a-Ca-Mg-Ti (18 at.% Mg and 13 at.% Ti, balance Ca); ML-r2SCAN (remark: a learned potential made the glass); density 2.05 g/cc
amorphous B52Al26Sr17Si5 oxide; ML-r2SCAN+rVV10 (remark: a learned potential made the glass); density 2.79 g/cc